These notes report only estimates from a machine-learned model of what the named methods would give, not calculations or measurements. Some random noise has been added.

Entry for an interstitial N atom held at the S3V cluster in Ge (Fd-3m) (remark: all defects neutral): ML-predicted HSE06 binding energy of the added interstitial = about 1.36 eV.
For a single N interstitial held at a vacancy decorated with four S on adjacent substitutional sites in germanium, the sequential binding energy (energy with which the preformed neutral cluster holds one further neutral interstitial) expected from ML-predicted HSE06 is 1.7 eV.
In ML-predicted HSE06, the binding energy (neutral pair relative to its separate neutral parts, positive if bound) associated with an extra Sc atom between lattice sites and substitutional vanadium on the Si site on neighbouring sites in SiGe (F-43m) is about 1.5 eV.
We consider Pt on the Ge sublattice and a single Nb atom replacing Ge side by side in SiGe (F-43m), for which the ML-predicted HSE06 binding energy (separated minus paired, all defects neutral) is 1.3 eV.
Modelling the complex formed when an interstitial Co atom joins the AsV cluster in germanium with ML-predicted HSE06, one finds that the interstitial detachment energy (cost of moving the added interstitial far from the cluster, all species neutral) is about 3.42 eV.
Question: For the dopant-decorated vacancy Mg3V in Ge (Fd-3m) after capturing interstitial O, what is the trapping energy (energy released when the neutral cluster binds one more neutral interstitial) in ML-predicted HSE06? Answer: 4.02 eV.
In this work, the defect-defect binding energy for S at a site normally held by Si directly beside an extra Pd atom between lattice sites in SiGe (F-43m) (remark: all defects neutral) at the ML-predicted HSE06 level is 0.8 eV.
The ML-predicted HSE06 number for the defect-pair binding energy of Zr occupying one Ge site and the Re_Si substitutional defect in adjacent positions in the SiGe (F-43m) lattice (remark: all defects neutral) is about 2.19 eV.
The ML-predicted HSE06 result for the neutral binding energy (referenced to the two isolated neutral defects, positive if pairing is favoured) of germanium with one Ru atom in place of a host Ge atom sitting right next to Ta occupying one Ge site is about 1.70 eV.
